A fitted model's guesses (not first-principles results):

Calculations on a single Ni ↔ Ir site swap in Mn-Al-Ni-Ir compound Mn2Al9NiIr3 (space group I-4m2) (charge: 0) with ML-r²SCAN yield an antisite pair formation energy (nearby sites) of -0.1 eV.